Surrogate-model predictions

wurtzite AlN [P63mc], complex of carbon replacing an aluminum atom and a chlorine interstitial
functional: ML-estimated HSE06
energy lowering upon pairing, C_Al(-1) + Cl_i(-1) → C_Al–Cl_i(-2): 2.11 eV

3C-SiC [F-43m], one S atom in place of a host C atom directly beside the H interstitial
functional: ML-estimated HSE06
binding energy (Fermi level at the valence band's top): -0.88 eV

hexagonal GaN, As on the Ga site paired with P at a Ga site
functional: ML-estimated HSE06
charge-conserving binding energy for As_Ga(0) + P_Ga(0) → As_Ga–P_Ga(0): 0.83 eV

bixbyite Y2O3, substitutional N on the O site paired with a single Mn atom replacing Y at nearest-neighbour distance
functional: surrogate HSE06
binding energy (positive if they attract) (Mn_Y(+1) + N_O(+2) → Mn_Y–N_O(+3)): 1.66 eV

monoclinic ZrO2, extra, interstitial lithium atom beside a hafnium atom occupying a zirconium site
functional: ML-predicted HSE06
binding energy (positive if they attract) (between neutral defects): 0.01 eV

rock-salt MgO, nearest-neighbour pair of the C-on-O substitution and the F interstitial
functional: estimated HSE06
energy released by the reaction C_O(+4) + F_i(+1) → C_O–F_i(+5): 4.02 eV

InGaZnO4 [P2/m], Be substituting for Ga next to the F_i defect, an ordered alloy
functional: surrogate HSE06
stabilization energy of the pair in Be_Ga(-1) + F_i(-1) → Be_Ga–F_i(-2): -0.24 eV

hexagonal La2O3, nearest-neighbor pair of substitutional Mo on the La sublattice and a F atom occupying an O site
functional: surrogate HSE06
binding energy (positive if they attract) (F_O(-1) + Mo_La(-3) → F_O–Mo_La(-4)): 0.63 eV

monoclinic HfO2, interstitial Cu next to interstitial F
functional: surrogate HSE06
binding energy with pair and constituents neutral: 4.36 eV

α-Al2O3 [R-3c], 1NN complex of Mn on the Al sublattice with the Cu_i defect
functional: surrogate HSE06
binding energy for all-neutral constituents: 5.22 eV

diamond cubic Si [Fd-3m], vacancy of Si next to interstitial vanadium (V, which isn't a vacancy)
functional: surrogate HSE06
binding energy (positive if they attract) (between neutral defects): 3.05 eV

quartz (SiO2) [P3221], complex of a single H interstitial and the N_i defect at nearest-neighbour separation
functional: estimated HSE06
equilibrium binding energy at the conduction band's bottom: -0.45 eV